Within ML-r²SCAN, the (10-1) surface of Pt6BBi2 (C2/m) is found to have an E_surf of 0.8 J/m².